{"formula": "amorphous Au86Lu14 oxide", "xc": "ML-r2SCAN+rVV10", "remark": "a learned potential made the glass", "density [g/cm³]": 9.08}
{"formula": "ZrNb2N3", "sg": "P63/mmc", "xc": "ML-DFT-HSE06", "predicted band gap [eV]": 0.00}
{"formula": "LaInO3/PbSnO3 on PrScO3(001)", "xc": "an ML model of a dielectric-dependent hybrid + spin-orbit coupling", "remark": "this method failed a lab check", "electron barrier from the first layer into the second [eV]": -1.48}
{"formula": "CuYSe2", "sg": "Pnma", "case": "Se antisite on the Y site", "xc": "ML-DFT-HSE06", "remark": "further charges may be stable", "transition level above valence band (+1/0) [eV]": 0.46}